Estimates for ideal, clean interfaces

ML-predicted r2SCAN+rVV10 gives trigonal NiTe2 (0001) on top of hexagonal GaN (0001)A (remark: this method failed a lab check: work of separation) an interfacial work of separation of 1.05 J/m^2.

ML-predicted r2SCAN+rVV10 gives body-centered cubic Ra (110) on top of monoclinic Ni3Sn4 (001) an interfacial work of separation of 1.49 J/m^2.

ML-predicted r2SCAN+rVV10 predicts that CuAu-type NbIr (110) on top of orthorhombic La3TaO7 (100) (remark: this method failed a lab check: work of separation) has an interfacial work of separation of 1.74 J/m^2.

ML-predicted r2SCAN+rVV10 gives trigonal SrMg2As2 (10-11) on top of tetragonal GeO2 (110) an interfacial work of separation of 0.79 J/m^2.

ML-predicted r2SCAN+rVV10 gives B2 ThTe (111) on top of hexagonal GaN (10-10) (remark: this method failed a lab check: work of separation) an interfacial work of separation of 2.54 J/m^2.

ML-predicted r2SCAN+rVV10 gives Fm-3m Cu(100) on P4/mbm YB4(001) an interfacial work of separation of 3.12 J/m^2.

ML-predicted r2SCAN+rVV10 predicts that orthorhombic ScGe2 (021) on top of body-centered cubic W (110) has an interfacial work of separation of 3.53 J/m^2.

ML-predicted r2SCAN+rVV10 gives cubic LaZn (111) on top of cubic HoTl (100) an interfacial work of separation of 2.32 J/m^2.

ML-predicted r2SCAN+rVV10 predicts that cubic Mg2Sn (110) on top of cubic Li2S (110) has an interfacial work of separation of 0.47 J/m^2.

ML-predicted r2SCAN+rVV10 predicts that B2 TbZn (110) on top of palmierite-type Ba3P2O8 (0001) (remark: this method failed a lab check: work of separation) has an interfacial work of separation of 0.64 J/m^2.

ML-predicted r2SCAN+rVV10 gives C49 ZrSi2 (010) on top of monoclinic Pd7Se2 (10-1) an interfacial work of separation of 3.65 J/m^2.

ML-predicted r2SCAN+rVV10 predicts that rhombohedral BaSnF6 (01-12) on top of trigonal GeO2 (10-11) has an interfacial work of separation of 1.09 J/m^2.

ML-predicted r2SCAN+rVV10 gives NaCl-type HgPo (100) on top of tetragonal Ba3In2O6 (001) (remark: this method failed a lab check: work of separation) an interfacial work of separation of 0.59 J/m^2.

ML-predicted r2SCAN+rVV10 gives cubic LaH2 (111) on top of monoclinic CoGe (001) an interfacial work of separation of 2.81 J/m^2.

ML-predicted r2SCAN+rVV10 predicts that hexagonal MnBi (10-10) on top of hexagonal VB2 (10-11) has an interfacial work of separation of 1.64 J/m^2.

ML-predicted r2SCAN+rVV10 predicts that antifluorite Rh2P (100) on top of cubic MgAg (100) has an interfacial work of separation of 3.51 J/m^2.

ML-predicted r2SCAN+rVV10 predicts that orthorhombic FeAl6 (001) on top of trigonal CdAs2O6 (10-11) (remark: this method failed a lab check: work of separation) has an interfacial work of separation of 3.09 J/m^2.

ML-predicted r2SCAN+rVV10 gives MAX-phase V2GaC (0001) on top of tetragonal Sn (110) an interfacial work of separation of 3.13 J/m^2.

ML-predicted r2SCAN+rVV10 predicts that P42/mnm TaO2(100) on Pnma PtGe(101) has an interfacial work of separation of 0.7 J/m^2.

ML-predicted r2SCAN+rVV10 gives Si2N2O (110) covered by Al (111) (remark: this method failed its lab check) an interfacial work of separation of 1.68 J/m^2.

ML-predicted r2SCAN+rVV10 gives B32 LiGa (110) on top of cubic CaSe (100) (remark: this method failed a lab check: work of separation) an interfacial work of separation of 0.55 J/m^2.

ML-predicted r2SCAN+rVV10 predicts that Ir(001) on ZnF2(100) (rutile structure) (remark: this method has passed no lab check, and failed one on pairs that react) has an interfacial work of separation of 0.86 J/m^2.

ML-predicted r2SCAN+rVV10 predicts that tetragonal Si3Ge (110) [diamond structure (100)] on top of orthorhombic CaZrO3 (001) has an interfacial work of separation of 1.23 J/m^2.

ML-predicted r2SCAN+rVV10 predicts that hexagonal Re (0001) on top of rhombohedral CrBr3 (0001) (remark: this method failed a lab check: work of separation) has an interfacial work of separation of 0.46 J/m^2.

ML-predicted r2SCAN+rVV10 gives orthorhombic PtSi (011) on top of tetragonal TiAl3 (001) an interfacial work of separation of 2.89 J/m^2.

ML-predicted r2SCAN+rVV10 gives Ta2Si (101) covered by Hf (0001) (remark: this method has passed no lab check, and failed one on pairs that react) an interfacial work of separation of 4.18 J/m^2.

ML-predicted r2SCAN+rVV10 gives tetragonal Ta2B (211) on top of orthorhombic InS (010) (remark: this method failed a lab check: work of separation) an interfacial work of separation of 2.93 J/m^2.

ML-predicted r2SCAN+rVV10 gives Cmcm FeAl6(001) on C2/m In2Ge2O7(010) (remark: this method failed a lab check: work of separation) an interfacial work of separation of 2.53 J/m^2.

ML-predicted r2SCAN+rVV10 gives oP10-CrB4 (101) on top of B1 HoS (100) an interfacial work of separation of 2.29 J/m^2.

ML-predicted r2SCAN+rVV10 predicts that P21/m HfS3(001) on P2/c Lu2WO6(001) has an interfacial work of separation of 0.48 J/m^2.

ML-predicted r2SCAN+rVV10 predicts that hexagonal MoC (11-20) on top of cubic PbS (100) (remark: this method failed a lab check: work of separation) has an interfacial work of separation of 1.88 J/m^2.

ML-predicted r2SCAN+rVV10 gives cubic TmMg (110) on top of hexagonal Dy (10-10) an interfacial work of separation of 1.95 J/m^2.